{"formula": "Bi4As2S3", "sg": "P-3m1", "xc": "ML-r²SCAN+rVV10", "average LTC at 300 K excluding isotope scattering, from r2SCAN Boltzmann transport calculations [W m⁻¹ K⁻¹]": 1.88}
{"formula": "Bi2Ce4O11", "sg": "C2/c", "case": "neutral Ce vacancy, Ce-rich", "xc": "ML-r2SCAN meta-GGA", "formation enthalpy [eV]": 13.19}
{"formula": "Be4ZrN4", "sg": "Cmmm", "case": "V_{N}^× defect, N-rich regime", "xc": "ML-r2SCAN meta-GGA", "formation enthalpy [eV]": 3.77}
{"formula": "ZnNiSi", "sg": "Pnma", "case": "(0 0 1) surface", "xc": "ML-r2SCAN meta-GGA", "surface energy [J/m²]": 1.24}
{"formula": "MgS/Al0.5Ga0.5As0.4375P0.5625 on InP(001)", "xc": "ML-HSE06 + SOC", "remark": "this method failed a lab check", "electron barrier from MgS into Al0.5Ga0.5As0.4375P0.5625 [eV]": -0.58}
{"formula": "BaSrCaYGa2Ag2", "sg": "Amm2", "xc": "ML-r2SCAN meta-GGA", "electron-phonon resistivity at 300 K [uOhm cm]": 89}
{"formula": "Cu6I5", "sg": "C2/c", "xc": "ML-r2SCAN meta-GGA", "bulk modulus B0 [GPa]": 22.2}
{"formula": "SiGe (43.75% Ge)/Zn0.625Cd0.375S0.5Te0.5 heterojunction, pseudomorphic on ZnTe(001)", "xc": "ML-HSE06 + SOC", "remark": "this method failed a lab check", "hole barrier from Si0.5625Ge0.4375 into Zn0.625Cd0.375S0.5Te0.5 [eV]": 0.82}